# ML estimates (not first-principles results)

1. BaMg3O12Ru4 [No. 204], (110)-oriented surface: ML-PBEsol γ_surf 1.4 J/m²
2. In7Bi2As7 [R3m], (11-20) surface: ML-r2SCAN+rVV10 γ_surf 0.6 J/m²